C2/c Y2MoO6(010) on R-3m KLuS2(0001), fit 2 by ML-r2SCAN+rVV10 (remark: this method failed a lab check) => work per unit area to separate the interface into two free surfaces 0.37 J m-2
cubic LaCd(110) grown on cubic TiN(100) by ML-r2SCAN+rVV10 (remark: this method failed a lab check) => work per unit area to separate the interface into two free surfaces 1.55 J m-2
tetragonal K2PdCl4(001) grown on SrPtO3(210) (P4mm) by ML-r2SCAN+rVV10 (remark: this method failed a lab check) => work per unit area to separate the interface into two free surfaces 0.70 J m-2
monoclinic NbSe3(10-2) grown on Sn2P2O(010) (Cmc2_1) by ML-r2SCAN+rVV10 (remark: this method failed a lab check) => work per unit area to separate the interface into two free surfaces 0.38 J m-2
rutile-type IrO2(100) grown on tetragonal Pb2ZrTiO6(110) [perovskite (100)] by ML-r2SCAN+rVV10 (remark: this method failed a lab check) => work per unit area to separate the interface into two free surfaces 2.00 J m-2
monoclinic LaTaO4(100) grown on cubic FeCo(110) by ML-r2SCAN+rVV10 (remark: this method failed a lab check) => work per unit area to separate the interface into two free surfaces 1.39 J m-2
Pnnm RuAs2(010) on Im-3m Ta(110) by ML-r2SCAN+rVV10 (remark: this method failed a lab check) => work per unit area to separate the interface into two free surfaces 3.62 J m-2
body-centered cubic Na(110) grown on cubic ZrB12(111) by ML-r2SCAN+rVV10 (remark: this method failed a lab check) => work per unit area to separate the interface into two free surfaces 2.05 J m-2
cubic SrPd2(100) grown on cubic PbSe(111) by ML-r2SCAN+rVV10 (remark: this method failed a lab check) => work per unit area to separate the interface into two free surfaces 1.71 J m-2
SiC(100) (F-43m) grown on cubic BaTe(100) by ML-r2SCAN+rVV10 (remark: this method failed a lab check) => work per unit area to separate the interface into two free surfaces 1.61 J m-2
Fd-3m ZrMo2(100) on R-3m RbSmSe2(10-14) by ML-r2SCAN+rVV10 (remark: this method failed a lab check) => work per unit area to separate the interface into two free surfaces 1.55 J m-2
tetragonal MoB(001) grown on scheelite ZrGeO4(001) by ML-r2SCAN+rVV10 (remark: this method failed a lab check) => work per unit area to separate the interface into two free surfaces 1.52 J m-2
hexagonal VP(10-10) grown on hexagonal SrPd5(10-10) by ML-r2SCAN+rVV10 (remark: this method failed a lab check) => work per unit area to separate the interface into two free surfaces 3.25 J m-2
Pm-3m CoGa(110) on Fm-3m Al(100), fit 2 by ML-r2SCAN+rVV10 (remark: this method failed a lab check) => work per unit area to separate the interface into two free surfaces 3.08 J m-2
cubic CaO(100) grown on cubic Ag2O(110) by ML-r2SCAN+rVV10 (remark: this method failed a lab check) => work per unit area to separate the interface into two free surfaces 1.08 J m-2
SiO2(001) (I-42d) grown on TiO2(112) (I4_1/amd) by ML-r2SCAN+rVV10 (remark: this method failed a lab check) => work per unit area to separate the interface into two free surfaces 2.25 J m-2